Formula; Theory; Remark; Formation energy per atom (E_form) [eV atom⁻¹]
amorphous 81.3TiO2·7Al2O3·11.8HfO2; ML-r2SCAN+rVV10; a learned potential made the glass; -3.3
amorphous 76.5TiO2·13.6Ta2O5·9.9Al2O3; ML-r2SCAN+rVV10; a learned potential made the glass; -3.2
amorphous Fe73Y9Zr6B12; ML-DFT (r2SCAN); a learned potential made the glass; 0.1
silicon boron oxynitride glass (B/(Si+B) = 0.36, N/(N+O) = 0.2); ML-r2SCAN+rVV10; a learned potential made the glass; -2.4
amorphous La59Si21W20 oxide; ML-r2SCAN+rVV10; a learned potential made the glass; -3.3
amorphous In31Si28Al23P18 oxide; ML-r2SCAN+rVV10; a learned potential made the glass; -2.6
amorphous Ge43Si5P10S42; ML-r2SCAN+rVV10; a learned potential made the glass; -0.2
amorphous Si48Te7Se45; ML-r2SCAN+rVV10; a learned potential made the glass; -0.2